Machine-learning estimates, not calculations

A nitrogen–lanthanum defect pair (N$_{i}$–La$_{Hf}$) in monoclinic HfO$_2$ was studied in ML-predicted HSE06, where its E$_{bind}$ (positive = bound) for La$_{Hf}^{-1}$ + N$_{i}^{+2}$ -> (La$_{Hf}$–N$_{i}$)$^{+1}$ equals 0.92 eV.
Within ML-HSE06, an oxygen–lithium defect pair (O$_{i}$–Li$_{i}$) in α-Al$_2$O$_3$ [R-3c] is found to have an E$_{bind}$ (positive = bound) for Li$_{i}^{+1}$ + O$_{i}^{0}$ -> (Li$_{i}$–O$_{i}$)$^{+1}$ of 0.33 eV.